| Crystal | Symmetry | Case | Theory | Remark | Result |
|---|---|---|---|---|---|
| film of cubic CdTe (110) on orthorhombic BiInO3 (100) | - | - | ML-r²SCAN+rVV10 with HSE06 band edges | - | ΔE_v (CdTe relative to BiInO3) 1.47 eV |
| Sc2Si2F3Se3 | P1 | - | ML-r²SCAN | - | formation enthalpy -2.19 eV/atom |
| largely disordered BeHf on ZrO2 | - | - | ML-r²SCAN | a learned potential made the glass | unrelaxed W_ad 4.60 J/m^2 |
| AlP0.3125As0.6875/Cd0.875Hg0.125S heterojunction on InP(110) | - | - | ML-HSE06+SOC | this method failed a lab check | ΔE_c (Hg0.125Cd0.875S relative to AlAs0.6875P0.3125) -0.77 eV |
| Pd5Cu7 | P-3m1 | (01-14) surface | ML-r²SCAN | - | E_surf 1.57 J/m^2 |
| Hf2In3B2 | P-6m2 | - | ML-r²SCAN | - | formation enthalpy -0.50 eV/atom |
| fcc Al | - | isolated Se solute atom | ML-r²SCAN | - | heat of solution ΔH_sol from the pure element 1.04 eV |
| In(101) on TiAl-ended Ti3AlC(111) (antiperovskite structure) | - | - | ML-r²SCAN+rVV10 | this method failed a lab check | separation work 2.60 J/m^2 |
| crystalline Nb3Ir on ZrO2 | - | - | ML-r²SCAN | a learned potential made the glass | unrelaxed W_ad 3.56 J/m^2 |
| cubic Ba2GaNbO6 | Fm-3m, no. 225 | tungsten atom occupying a niobium lattice site (WNb) | ML-r²SCAN with HSE06 band edges | further charges may be stable | E(1+/0) - E_VBM 3.82 eV |
| orthorhombic Ca3Ti2O7 | Pbcn, no. 60 | - | ML-r²SCAN | without LO-TO splitting | top zone-centre optical mode 818 cm^-1 |
| Fm-3m Au(100) on Pnma Sb2Se3(100) | - | - | ML-r²SCAN+rVV10 with HSE06 band edges | this method failed a lab check | barrier height Φ_Bn 0.45 eV |